A fitted model's guesses for possibly hypothetical materials (not first-principles results).

ML-r2SCAN+rVV10 run on amorphous Sn0.54Ga0.37W0.09O1.905 (remark: a learned potential made the glass) finished: mass density = 6.2 g cm⁻³
ML-r2SCAN+rVV10 run on amorphous Zr49Ti26Hf13Sc12 oxide (remark: a learned potential made the glass) finished: mass density = 5.5 g cm⁻³
ML-r2SCAN+rVV10 run on amorphous As5Se74Te9Zr12 (remark: a learned potential made the glass) finished: mass density = 4.6 g cm⁻³
ML-r2SCAN+rVV10 run on amorphous Hf47Zr31Mg22 oxynitride with 7% N (remark: a learned potential made the glass) finished: mass density = 7.2 g cm⁻³
ML-r2SCAN+rVV10 run on amorphous Y0.51Ti0.49O1.745 (remark: a learned potential made the glass) finished: mass density = 4.6 g cm⁻³
ML-r2SCAN+rVV10 run on amorphous TaMgZrOxNy (Ta:Mg:Zr = 40:32:28, O:N = 64:36) (remark: a learned potential made the glass) finished: mass density = 6.6 g cm⁻³
ML-r2SCAN+rVV10 run on amorphous HfZrLaOxNy (Hf:Zr:La = 53:23:24, O:N = 50:50) (remark: a learned potential made the glass) finished: mass density = 7.9 g cm⁻³
ML-r2SCAN+rVV10 run on amorphous Ga31Se46Ta23 (remark: a learned potential made the glass) finished: mass density = 7.2 g cm⁻³
ML-r2SCAN+rVV10 run on amorphous TeOxNy (O:N = 35:65) (remark: a learned potential made the glass) finished: mass density = 5.0 g cm⁻³
ML-r2SCAN+rVV10 run on amorphous SiBaOxNy (Si:Ba = 87:13, O:N = 68:32) (remark: a learned potential made the glass) finished: mass density = 3.1 g cm⁻³
ML-r2SCAN+rVV10 run on amorphous Zr0.63La0.37O1.815 (remark: a learned potential made the glass) finished: mass density = 5.8 g cm⁻³
ML-r2SCAN+rVV10 run on amorphous Sb5Se70Te25 (remark: a learned potential made the glass) finished: mass density = 4.8 g cm⁻³